These calculated values have been blurred a little, so none is exact.

Next is C on O's site next to Zr on Si's site in α-quartz SiO2 (P3221) (remark: C_O–Zr_Si(+4) has rearranged away from the named sites; C_O–Zr_Si(+4) may not be converged; the host may rearrange around C_O–Zr_Si(+4); a lower state of C_O–Zr_Si(+4) may be missing), where approximate HSE06 puts the binding energy (positive if they attract) (C_O(+2) + Zr_Si(0) + 2 h⁺ → C_O–Zr_Si(+4)) at 2.77 eV.
Here the electron barrier from the lower sheet into the upper for MoO3 on MoSi2N4 (remark: unreliable, as it has next to no gap) is given by approximate r2SCAN+rVV10 with HSE06 band edges as about -1.64 eV.
In approximate r2SCAN, the lowest energy found relative to the nearest pair (charge -2, 3.76 Å apart) associated with a B–N defect pair (B_Si–N_O) in N2OSi2 (Cmc21, orthorhombic) is -0.77 eV.
Modelling tetragonal Cu2S (100)/tetragonal AlInP2 (100) [zincblende (110)] with approximate r2SCAN+rVV10 with HSE06 band edges, one finds that the conduction offset (film less substrate) is -0.9 eV.
Modelling a Fe–N defect pair (Fe_Ga–N_O) in monoclinic Ga2O3 with approximate HSE06, one finds that the transition level above valence band (+1/0) is about 1.52 eV.
Property: conduction offset (film less substrate); system: tetragonal Cu2HgSiTe4 (001)/orthorhombic MoO3 (100); approximate r2SCAN+rVV10 with HSE06 band edges value: about 0.52 eV.
Result for a vacancy–H defect pair (V_Y–H_i) in cubic O3Y2 (Ia-3, cubic), approximate HSE06 level, binding energy (positive if they attract) (between neutral defects): 4.7 eV.
For interstitial Hf diffusion in bixbyite O3Sc2 (+2 charge state, unpaired electrons: 2), we find the approximate r2SCAN migration barrier (in all three dimensions) to be about 2.59 eV.
Note that the approximate r2SCAN binding energy (positive if they attract) (Cd_Ga(-1) + H_i(+1) → Cd_Ga–H_i(0)) for a Cd–H defect pair (Cd_Ga–H_i) in wurtzite GaN (P63mc, hexagonal) is 1.30 eV.
Checked the approximate r2SCAN+rVV10 with HSE06 band edges conduction offset (film less substrate) for F-43m BN(110) on P63mc CdSe(11-20) and got 2.71 eV.
The short answer is that the approximate HSE06 metastable transition level below conduction band (-1/-2) for a Ca–Ge defect pair (Ca_Al–Ge_Al) in sapphire (Al2O3) is 2.47 eV.
For a Be–H defect pair (Be_Al–H_i) in wurtzite AlN, the binding energy (positive if they attract) (between neutral defects) at the approximate HSE06 level of theory is about 5.12 eV.
With approximate HSE06, the binding energy (positive if they attract) (between neutral defects) for a strontium divacancy (V_Sr–V_Sr) in tetragonal O3SrTi (remark: sensitive to the host's soft mode; the perfect host can distort, which the reference lacks; the host may rearrange around v_Sr–v_Sr(0); the host may rearrange around v_Sr(0)) is 0.63 eV.
